compound  symmetry  theory  n
Ba10Sb7IrRu7O47  P312  ML-r2SCAN and HSE06  2.08